Output of a DFT surrogate for materials that may not exist:

According to ML-r2SCAN+rVV10, the monoclinic Cd1 K2 Si1 Te4 (20-1) surface in #15 has a surface energy of 0.3 J/m2.